Machine-learning estimates, not calculations

Ca$_{4}$Sb$_{2}$O(001)/ε-GaSe(0001) stack by ML-estimated r2SCAN+rVV10 -> work of separation W$_{sep}$ 0.31 J m-2